# Surrogate-model predictions for possibly hypothetical materials

Calculations on the a-ZrO2/crystalline Be3Nb interface, interfacial oxygen 7 nm⁻² with ML-r2SCAN meta-GGA (remark: a learned potential made the glass) yield a rigid work of separation of 2.94 J/m^2.

With ML-r2SCAN meta-GGA, we obtain for NbSr on amorphous Al2O3 (remark: a learned potential made the glass) a rigid work of separation of 2.35 J/m^2.

Calculations on Ta3Pb on amorphous HfO2 with ML-r2SCAN meta-GGA (remark: a learned potential made the glass) yield a rigid work of separation of 0.95 J/m^2.

With ML-r2SCAN meta-GGA, we obtain for largely disordered Zr3Pt on amorphous HfO2 (remark: a learned potential made the glass) a rigid work of separation of 3.89 J/m^2.

Calculations on the a-HfSiO4/crystalline MoTa interface with ML-r2SCAN meta-GGA (remark: a learned potential made the glass) yield a rigid work of separation of 2.02 J/m^2.

Calculations on the a-Al2O3/LaMo interface with ML-r2SCAN meta-GGA (remark: a learned potential made the glass) yield a rigid work of separation of 2.61 J/m^2.

With ML-r2SCAN meta-GGA, we obtain for the a-SiO2/crystalline Pd3V interface (remark: a learned potential made the glass) a rigid work of separation of 0.91 J/m^2.

Calculations on the a-SiO2/FeY interface with ML-r2SCAN meta-GGA (remark: a learned potential made the glass) yield a rigid work of separation of 2.45 J/m^2.

With ML-r2SCAN meta-GGA, we obtain for the a-HfO2/Ag3Au interface (remark: a learned potential made the glass) a rigid work of separation of 0.65 J/m^2.

With ML-r2SCAN meta-GGA, we obtain for the a-Al2O3/Lu3W interface (remark: a learned potential made the glass) a rigid work of separation of 3.81 J/m^2.

Calculations on crystalline Ti on amorphous HfSiO4 with ML-r2SCAN meta-GGA (remark: a learned potential made the glass) yield a rigid work of separation of 3.61 J/m^2.

With ML-r2SCAN meta-GGA, we obtain for the a-Al2O3/crystalline NiN interface, interfacial oxygen 2 nm⁻² (remark: a learned potential made the glass) a rigid work of separation of 1.92 J/m^2.

With ML-r2SCAN meta-GGA, we obtain for the a-ZrO2/largely disordered Hf3Ru interface (remark: a learned potential made the glass) a rigid work of separation of 4.63 J/m^2.

Calculations on the a-HfSiO4/CdW interface with ML-r2SCAN meta-GGA (remark: a learned potential made the glass) yield a rigid work of separation of 0.46 J/m^2.

Calculations on Si3W on amorphous Al2O3 with 4.5 O/nm² between them with ML-r2SCAN meta-GGA (remark: a learned potential made the glass) yield a rigid work of separation of 2.21 J/m^2.

With ML-r2SCAN meta-GGA, we obtain for the a-SiO2/Ir3Zr interface (remark: a learned potential made the glass) a rigid work of separation of 1.44 J/m^2.